Machine-learning estimates, not calculations

According to surrogate r2SCAN+rVV10, P63/mmc LiO(11-20) on Pnma LaCrO3(100) has a W_sep of 2.08 J/m2.
According to surrogate r2SCAN+rVV10, hexagonal AgCoO2 (10-10) on cubic TiNiSn (110) has a W_sep of 2.23 J/m2.
According to surrogate r2SCAN+rVV10, Pnma IrSi(011) on P42/mnm IrO2(101) has a W_sep of 2.42 J/m2.
At the surrogate r2SCAN+rVV10 level, body-centered tetragonal In (101) on cubic ZrRu (100) shows a W_sep of 3.64 J/m2.
According to surrogate r2SCAN+rVV10, Fm-3m Ag(100) on P42/mnm MnO2(100) (remark: this method failed a lab check: work of separation) has a W_sep of 1.36 J/m2.
At the surrogate r2SCAN+rVV10 level, cubic LaSn3 (100) on cubic ThN (110) shows a W_sep of 1.85 J/m2.
According to surrogate r2SCAN+rVV10, rock-salt ThSe (100) on tetragonal Zr3Te (100) has a W_sep of 1.76 J/m2.
According to surrogate r2SCAN+rVV10, Pbcn Mo2C(010) on P4/ncc Sr3SiO5(110) (remark: this method failed a lab check: work of separation) has a W_sep of 1.75 J/m2.
At the surrogate r2SCAN+rVV10 level, orthorhombic BaPd (010) on D03 LaMg3 (111) shows a W_sep of 1.09 J/m2.
According to surrogate r2SCAN+rVV10, orthorhombic SiS2 (110) on orthorhombic Ba3P4 (010) has a W_sep of 0.34 J/m2.
According to surrogate r2SCAN+rVV10, P63/mmc PtSn(10-10) on Fm-3m LiI(100) (remark: this method failed a lab check: work of separation) has a W_sep of 0.32 J/m2.
At the surrogate r2SCAN+rVV10 level, a Rh (001) coating on Sr-terminated SrVO3 (001) (remark: this method has passed no lab check, and failed one on pairs that react) shows a W_sep of 1.43 J/m2.